CaNi5O7 in Pmmn by ML-r²SCAN => R(550 nm) 24.8 %